Properties predicted by machine learning for possibly hypothetical materials:

amorphous Si8Se55S37 was studied in ML-r2SCAN+rVV10 (remark: a learned potential made the glass), where its formation energy per atom equals -0.03 eV atom⁻¹. Within ML-r2SCAN meta-GGA, melt-quenched amorphous W-Ga (20 at.% Ga, balance W) (remark: a learned potential made the glass) is found to have a formation energy per atom of 0.37 eV atom⁻¹. glassy aluminum silicon oxynitride (Al₀.₅₈Si₀.₄₂O₁.₃₃N₀.₂₅₃) was studied in ML-r2SCAN+rVV10 (remark: a learned potential made the glass), where its formation energy per atom equals -2.75 eV atom⁻¹. Within ML-r2SCAN meta-GGA, amorphous Co35B12P36Ti17 (remark: a learned potential made the glass) is found to have a formation energy per atom of -0.46 eV atom⁻¹. glassy silicon boron oxynitride (Si₀.₇₈B₀.₂₂O₁.₆₇₂N₀.₁₄₅) was studied in ML-r2SCAN+rVV10 (remark: a learned potential made the glass), where its formation energy per atom equals -2.70 eV atom⁻¹. glassy germanium hafnium oxynitride (Ge₀.₅Hf₀.₅O₀.₈₃₉N₀.₇₇₄) was studied in ML-r2SCAN+rVV10 (remark: a learned potential made the glass), where its formation energy per atom equals -1.89 eV atom⁻¹. glassy La₀.₄₅Se₀.₂₉In₀.₂₆ was studied in ML-r2SCAN+rVV10 (remark: a learned potential made the glass), where its formation energy per atom equals -1.18 eV atom⁻¹. Within ML-r2SCAN+rVV10, glassy Y₀.₆₁Zr₀.₃₂Hf₀.₀₇O₁.₇ (remark: a learned potential made the glass) is found to have a formation energy per atom of -3.77 eV atom⁻¹.